ML estimates for known or invented materials (not calculations)

Calculations on the HgxMg1−xS (x = 0.5625)/MgS1−xSex (x = 0.0625) heterojunction, strained to InP (001) with ML-HSE06 + spin-orbit coupling (remark: this method failed a lab check) yield an E_v(Hg0.5625Mg0.4375S) - E_v(MgS0.9375Se0.0625) of 0.73 eV.

Calculations on the AlxGa1−xP (x = 0.125)/In0.125Al0.8125Ga0.0625As0.625P0.25Sb0.125 heterojunction, strained to In0.082Ga0.918As (001) with ML-HSE06 + spin-orbit coupling (remark: this method failed a lab check) yield an E_v(Al0.125Ga0.875P) - E_v(In0.125Al0.8125Ga0.0625As0.625P0.25Sb0.125) of -0.03 eV.

Calculations on the InxGa1−xAs (x = 0.1875)/GaAs1−xSbx (x = 0.5) heterojunction, strained to InP (001) with ML-HSE06 + spin-orbit coupling (remark: this method failed a lab check) yield an E_v(In0.1875Ga0.8125As) - E_v(GaAs0.5Sb0.5) of -0.26 eV.

With ML-HSE06 + spin-orbit coupling, we obtain for the MgS1−xTex (x = 0.25)/Al0.5Ga0.5As0.125Sb0.875 heterojunction, strained to InP (001) (remark: this method failed a lab check) an E_v(MgS0.75Te0.25) - E_v(Al0.5Ga0.5As0.125Sb0.875) of -1.95 eV.

Calculations on the InxGa1−xAs (x = 0.6875)/AlAs heterojunction, strained to In0.375Al0.625As (001) with ML-HSE06 + spin-orbit coupling (remark: this method failed a lab check) yield an E_v(In0.6875Ga0.3125As) - E_v(AlAs) of 0.54 eV.

Calculations on the ZnxCd1−xSe (x = 0.3125)/ZnTe heterojunction, strained to InP (001) with ML-HSE06 + spin-orbit coupling (remark: this method failed a lab check) yield an E_v(Zn0.3125Cd0.6875Se) - E_v(ZnTe) of -0.95 eV.

With ML-HSE06 + spin-orbit coupling, we obtain for the In0.1875Al0.5625Ga0.25As0.9375Sb0.0625/Si heterojunction, strained to Si (001) (remark: this method failed a lab check) an E_v(In0.1875Al0.5625Ga0.25As0.9375Sb0.0625) - E_v(Si) of 0.44 eV.

With ML-HSE06 + spin-orbit coupling, we obtain for the AlxGa1−xP (x = 0.75)/MgSe1−xTex (x = 0.375) heterojunction, strained to In0.75Al0.25As (001) (remark: this method failed a lab check) an E_v(Al0.75Ga0.25P) - E_v(MgSe0.625Te0.375) of 0.58 eV.

With ML-HSE06 + spin-orbit coupling, we obtain for the In0.4375Ga0.5625P0.5625Sb0.4375/GaP1−xSbx (x = 0.5) heterojunction, strained to GaAs (001) (remark: this method failed a lab check) an E_v(In0.4375Ga0.5625P0.5625Sb0.4375) - E_v(GaP0.5Sb0.5) of 0.12 eV.

Calculations on the GaAs1−xPx (x = 0.5)/InxAl1−xP (x = 0.125) heterojunction, strained to InP (001) with ML-HSE06 + spin-orbit coupling (remark: this method failed a lab check) yield an E_v(GaAs0.5P0.5) - E_v(In0.125Al0.875P) of 0.65 eV.

Calculations on the ZnxCd1−xSe (x = 0.1875)/GaAs1−xSbx (x = 0.125) heterojunction, strained to In0.25Al0.75As (001) with ML-HSE06 + spin-orbit coupling (remark: this method failed a lab check) yield an E_v(Zn0.1875Cd0.8125Se) - E_v(GaAs0.875Sb0.125) of -0.89 eV.

Calculations on the AlAs1−xSbx (x = 0.875)/In0.6875Al0.125Ga0.1875As heterojunction, strained to InAs (110) with ML-HSE06 + spin-orbit coupling (remark: this method failed a lab check) yield an E_v(AlAs0.125Sb0.875) - E_v(In0.6875Al0.125Ga0.1875As) of 0.16 eV.

Calculations on the MgS/InxGa1−xP (x = 0.9375) heterojunction, strained to InP (001) with ML-HSE06 + spin-orbit coupling (remark: this method failed a lab check) yield an E_v(MgS) - E_v(In0.9375Ga0.0625P) of -1.80 eV.

With ML-HSE06 + spin-orbit coupling, we obtain for In0.8125Ga0.1875As/AlSb on InP(001) (remark: this method failed a lab check) an E_v(In0.8125Ga0.1875As) - E_v(AlSb) of -0.37 eV.

Calculations on the AlSb/In0.4375Ga0.5625As0.8125P0.1875 heterojunction, strained to Hg0.5625Zn0.4375S (110) with ML-HSE06 + spin-orbit coupling (remark: this method failed a lab check) yield an E_v(AlSb) - E_v(In0.4375Ga0.5625As0.8125P0.1875) of 0.64 eV.

Calculations on the InxGa1−xAs (x = 0.875)/In0.8125Ga0.1875As0.875P0.125 heterojunction, strained to InP (001) with ML-HSE06 + spin-orbit coupling (remark: this method failed a lab check) yield an E_v(In0.875Ga0.125As) - E_v(In0.8125Ga0.1875As0.875P0.125) of 0.09 eV.